rhombohedral SrCN₂ (112̄0)/orthorhombic ScAlN₂ (010) [wurtzite (10-10)] junction, lattice match 2 by ML-r²SCAN+rVV10 with HSE06 band edges -> Ev(SrCN₂) - Ev(ScAlN₂) -0.84 eV
C2/m AlNbO4(001) on Pnnm ZnP2(010), fit 4 by ML-r²SCAN+rVV10 with HSE06 band edges -> Ev(AlNbO₄) - Ev(ZnP₂) -3.69 eV
cubic CsF (100)/tetragonal Ga₂AsP (001) [zincblende (100)] junction by ML-r²SCAN+rVV10 with HSE06 band edges -> Ev(CsF) - Ev(Ga₂AsP) -4.52 eV
cubic CuI (111)A/rhombohedral CuInO₂ (011̄2) junction by ML-r²SCAN+rVV10 with HSE06 band edges -> Ev(CuI) - Ev(CuInO₂) 0.79 eV
rhombohedral BaSiF₆ (112̄0)/cubic Ge (100) junction, lattice match 4 by ML-r²SCAN+rVV10 with HSE06 band edges -> Ev(BaSiF₆) - Ev(Ge) -6.24 eV
Ibam SiS2(100) on P42/mnm TiO2(101) by ML-r²SCAN+rVV10 with HSE06 band edges -> Ev(SiS₂) - Ev(TiO₂) 0.30 eV
P-4m2 InGaSb2(100) [zincblende (110)] on P4mm BaTiO3(100), fit 3 by ML-r²SCAN+rVV10 with HSE06 band edges -> Ev(InGaSb₂) - Ev(BaTiO₃) 3.05 eV
cubic CeO₂ (111)/trigonal Ag₂BaS₂ (0001) junction by ML-r²SCAN+rVV10 with HSE06 band edges -> Ev(CeO₂) - Ev(Ag₂BaS₂) -2.01 eV
anti-Ruddlesden–Popper Ca₄Bi₂O (001)/spinel ZnRh₂O₄ (100) junction by ML-r²SCAN+rVV10 with HSE06 band edges -> Ev(Ca₄Bi₂O) - Ev(ZnRh₂O₄) 1.74 eV
orthorhombic Sb₂Se₃ (100)/zinc-blende ZnTe (100) junction by ML-r²SCAN+rVV10 with HSE06 band edges -> Ev(Sb₂Se₃) - Ev(ZnTe) -1.00 eV
tetragonal Si₃Ge (112) [diamond structure (110)]/orthorhombic Ag₂GeS₃ (010) junction by ML-r²SCAN+rVV10 with HSE06 band edges -> Ev(Si₃Ge) - Ev(Ag₂GeS₃) 0.71 eV
orthorhombic Ag₃AsS₄ (010)/cubic SrO (100) junction by ML-r²SCAN+rVV10 with HSE06 band edges -> Ev(Ag₃AsS₄) - Ev(SrO) 0.15 eV
fluorite ThO₂ (111)/monoclinic ZrSe₃ (001) junction by ML-r²SCAN+rVV10 with HSE06 band edges -> Ev(ThO₂) - Ev(ZrSe₃) -0.87 eV
monoclinic SrNb₂O₆ (011)/cubic CrN (100) junction by ML-r²SCAN+rVV10 with HSE06 band edges -> Ev(SrNb₂O₆) - Ev(CrN) -2.81 eV
tetragonal AgInSe₂ (101)/cubic NaCl (110) junction, lattice match 2 by ML-r²SCAN+rVV10 with HSE06 band edges -> Ev(AgInSe₂) - Ev(NaCl) 2.77 eV
tetragonal Cu₂CdSiTe₄ (110)/cubic Na₂Se (110) junction by ML-r²SCAN+rVV10 with HSE06 band edges -> Ev(Cu₂CdSiTe₄) - Ev(Na₂Se) 1.20 eV